# Surrogate-model predictions for known or invented materials (not calculations)

BaAuScO3 in P2_1/m, monoclinic was studied in ML-r2SCAN, where its energy of formation equals -2.6 eV per atom.
Within ML-r²SCAN+rVV10, CuTaCl8 in P2/c, monoclinic is found to have a predicted band gap of 0.8 eV.
rutile IrO2(100) deposited on cubic Cu3VS4(110) was studied in ML-r²SCAN+rVV10 with HSE06 band edges (remark: this method failed a lab check), where its electron barrier equals 1.1 eV.
Within ML-HSE06 + spin-orbit coupling, Al0.3125Ga0.6875As0.6875Sb0.3125/In0.4375Al0.4375Ga0.125As0.1875P0.8125 on InP(001) (remark: this method failed a lab check) is found to have an electron barrier from the first layer into the second of 0.1 eV.
1L-GaTe in contact with Bi(0001) was studied in ML-r²SCAN+rVV10, where its unrelaxed work of separation equals 0.2 J/m².
Within ML-r²SCAN with HSE06 band edges, a Sr5Si3/InGaAs2(110) stack (remark: this method failed a lab check) is found to have an electron barrier of 0.0 eV.
Mo4B in P-4m2, tetragonal was studied in ML-PBEsol, where its shear modulus equals 117 GPa.
TiRu7 in Fm-3m was studied in ML-r2SCAN, where its shear modulus equals 166 GPa.